ML estimates for known or invented materials (not calculations)

1. stack with a mixed oxide of praseodymium (75%) and boron (25%) between amorphous SiO2 and amorphous HfO2: ML-r2SCAN (remark: a learned potential made the glass; this method failed a lab check; the HfO2 is largely crystalline) threshold shift -0.509 V
2. stack with a mixed oxide of tantalum (75%) and cesium (25%) between amorphous SiO2 and amorphous HfO2: ML-r2SCAN (remark: a learned potential made the glass; this method failed a lab check; the HfO2 is largely crystalline) threshold shift -0.804 V
3. stack with a mixed oxide of tantalum (75%) and lead (25%) between amorphous SiO2 and amorphous HfO2: ML-r2SCAN (remark: a learned potential made the glass; this method failed a lab check; the HfO2 is largely crystalline) threshold shift -0.377 V
4. amorphous SiO2/HfO2 with an oxide layer of 75% Te and 25% Sn: ML-r2SCAN (remark: a learned potential made the glass; this method failed a lab check; the HfO2 is largely crystalline) threshold shift -0.653 V
5. stack with a mixed oxide of gallium (50%) and neodymium (50%) between amorphous SiO2 and amorphous HfO2: ML-r2SCAN (remark: a learned potential made the glass; this method failed a lab check; the HfO2 is largely crystalline) threshold shift -0.307 V
6. stack with a mixed oxide of uranium (75%) and cesium (25%) between amorphous SiO2 and amorphous HfO2: ML-r2SCAN (remark: a learned potential made the glass; this method failed a lab check; the HfO2 is largely crystalline) threshold shift -0.551 V
7. stack with a mixed oxide of calcium (50%) and thulium (50%) between amorphous SiO2 and amorphous HfO2: ML-r2SCAN (remark: a learned potential made the glass; this method failed a lab check; the HfO2 is largely crystalline) threshold shift -0.597 V
8. stack with a mixed oxide of strontium (75%) and scandium (25%) between amorphous SiO2 and amorphous HfO2: ML-r2SCAN (remark: a learned potential made the glass; this method failed a lab check; the HfO2 is largely crystalline) threshold shift -0.958 V
9. stack with a mixed oxide of neodymium (50%) and mercury (50%) between amorphous SiO2 and amorphous HfO2: ML-r2SCAN (remark: a learned potential made the glass; this method failed a lab check; the HfO2 is largely crystalline) threshold shift -0.742 V
10. stack with a mixed oxide of scandium (75%) and europium (25%) between amorphous SiO2 and amorphous HfO2: ML-r2SCAN (remark: a learned potential made the glass; this method failed a lab check; the HfO2 is largely crystalline) threshold shift -0.186 V
11. amorphous SiO2/HfO2 with an oxide layer of 50% Lu and 50% Ti: ML-r2SCAN (remark: a learned potential made the glass; this method failed a lab check; the HfO2 is largely crystalline) threshold shift -0.091 V
12. amorphous SiO2/HfO2 with an oxide layer of 50% Dy and 50% V: ML-r2SCAN (remark: a learned potential made the glass; this method failed a lab check; the HfO2 is largely crystalline) threshold shift -0.222 V
13. stack with a mixed oxide of gallium (50%) and niobium (50%) between amorphous SiO2 and amorphous HfO2: ML-r2SCAN (remark: a learned potential made the glass; this method failed a lab check; the HfO2 is largely crystalline) threshold shift 0.001 V
14. stack with a mixed oxide of polonium (75%) and actinium (25%) between amorphous SiO2 and amorphous HfO2: ML-r2SCAN (remark: a learned potential made the glass; this method failed a lab check; the HfO2 is largely crystalline) threshold shift -0.852 V
15. stack with a mixed oxide of phosphorus (50%) and yttrium (50%) between amorphous SiO2 and amorphous HfO2: ML-r2SCAN (remark: a learned potential made the glass; this method failed a lab check; the HfO2 is largely crystalline) threshold shift -0.332 V
16. stack with a mixed oxide of dysprosium (75%) and tellurium (25%) between amorphous SiO2 and amorphous HfO2: ML-r2SCAN (remark: a learned potential made the glass; this method failed a lab check; the HfO2 is largely crystalline) threshold shift -0.418 V
17. stack with a mixed oxide of lutetium (50%) and radium (50%) between amorphous SiO2 and amorphous HfO2: ML-r2SCAN (remark: a learned potential made the glass; this method failed a lab check; the HfO2 is largely crystalline) threshold shift -0.687 V
18. amorphous SiO2/HfO2 with an oxide layer of 50% Ba and 50% Th: ML-r2SCAN (remark: a learned potential made the glass; this method failed a lab check; the HfO2 is largely crystalline) threshold shift -0.938 V
19. stack with a mixed oxide of tellurium (50%) and phosphorus (50%) between amorphous SiO2 and amorphous HfO2: ML-r2SCAN (remark: a learned potential made the glass; this method failed a lab check; the HfO2 is largely crystalline) threshold shift -0.861 V
20. amorphous SiO2/HfO2 with an oxide layer of 50% Lu and 50% Ta: ML-r2SCAN (remark: a learned potential made the glass; this method failed a lab check; the HfO2 is largely crystalline) threshold shift -0.075 V
21. a-SiO2/a-HfO2 interface with Ca–Ce oxide interlayer (cation ratio 50:50, total cation dose 3.6×10¹⁴ cm⁻²): ML-r2SCAN (remark: a learned potential made the glass; this method failed a lab check; the HfO2 is largely crystalline) threshold shift -0.632 V
22. amorphous SiO2/HfO2 with an oxide layer of 50% Be and 50% Nb, at 10.9×10¹⁴ cations/cm²: ML-r2SCAN (remark: a learned potential made the glass; this method failed a lab check; the HfO2 is largely crystalline) threshold shift -0.029 V
23. amorphous SiO2/HfO2 with an oxide layer of 50% P and 50% U: ML-r2SCAN (remark: a learned potential made the glass; this method failed a lab check; the HfO2 is largely crystalline) threshold shift -0.452 V